Properties predicted by machine learning for known or invented materials

Compound & Space group & Functional & Result \\
\hline
monoclinic Ca$_2$GdIrO$_6$ & C2/m, #12 & ML-r2SCAN shifted to the HSE06 gap & birefringence Δn at 589 nm 0.74 \\
rhombohedral IrLi$_{6}$RbO$_{6}$ & R$\bar{3}$m & ML-DFT (r2SCAN) & gap to the next-higher conduction band in the same spin channel 0.02 eV \\
rhombohedral YSb$_5$Pb$_4$O$_{18}$ & R3m, #160 & ML-DFT (r2SCAN) & predicted band gap with SOC 1.94 eV \\
monoclinic Mg$_8$Au$_2$Ga & C2/m, #12 & ML-DFT (r2SCAN) & reflectance (λ = 650 nm) 76.9 % \\
Mg8RhAu2 & Immm & ML-DFT (r2SCAN) & −ε′/ε″ (633 nm) 0.44 \\
monoclinic InGaCu$_{12}$As$_2$ & Pc, #7 & ML-DFT (r2SCAN) & interband part of Im ε(ω) at a photon energy of 1 eV 41.1 \\
hexagonal LiVO$_2$ & P6$_3$/mmc, #194 & ML-DFT (r2SCAN) & infrared intensity sum 3047 km/mol \\
monoclinic Ba$_3$In$_2$Sn$_4$ & C2/m, #12 & ML-DFT (r2SCAN) & elastic modulus c$_{44}$ 23.6 GPa \\
Zr5V4W3O24 & P1 & ML-r2SCAN+U shifted to the HSE06 gap & predicted excess of the optical onset over the energy gap 0.101 eV \\
YWS4 & C2 & ML-r2SCAN+U & bulk modulus 28 GPa \\
monoclinic BiYSe$_3$ & P2$_1$/m, #11 & ML-DD-r2SCANH with spin-orbit coupling & smallest vertical gap relative to the band gap E$_g$, both from DD-r2SCANH 0.166 eV \\
orthorhombic Rb$_2$LuCu$_4$O$_8$ & Cmmm, #65 & ML-DFT (r2SCAN) & elastic modulus c$_{11}$ 153 GPa \\